Output of a DFT surrogate for known or invented materials.

ML-DFT (r2SCAN) predicts that TlSrInO<sub>4</sub> [P2<sub>1</sub>/m, no. 11] has a bulk modulus B of 113 GPa.
an ML model of a dielectric-dependent hybrid + spin-orbit coupling gives K<sub>0.5</sub>Ag<sub>0.5</sub>NbO<sub>3</sub>/La<sub>0.5</sub>Y<sub>0.5</sub>GaO<sub>3</sub>, coherently strained to (001)-oriented SrTiO<sub>3</sub> (remark: this method failed a lab check) a hole barrier from K<sub>0.5</sub>Ag<sub>0.5</sub>NbO<sub>3</sub> into La<sub>0.5</sub>Y<sub>0.5</sub>GaO<sub>3</sub> of 0.71 eV.
ML-DFT-PBEsol gives BaRhPdSb<sub>2</sub>(113) surface [P4/nmm, no. 129] a surface energy of 0.87 J m-2.
ML-hybrid DFT (HSE06) gives BaAs<sub>2</sub>O<sub>6</sub> [P2<sub>1</sub>/c, no. 14] an electronic part of the relative permittivity (ε<sub>el</sub>) of 3.18.
ML-DFT (r2SCAN) predicts that TaCuZnAl<sub>3</sub> [P-6m2, no. 187] has an elastic shear modulus of 77 GPa.
ML-DFT (r2SCAN) predicts that BiTiSbO<sub>6</sub>(0001) surface [P-31c, no. 163] has an E<sub>vac</sub> − E<sub>VBM</sub> of 5.68 eV.
ML-HSE06 with spin-orbit coupling gives HfSn(PO4)2 [C2/m] a predicted energy gap of 5.06 eV.
ML-r²SCAN+rVV10 predicts that K<sub>2</sub>HfMnTe<sub>4</sub> [P2/m, no. 10] has a predicted energy gap of 0.20 eV.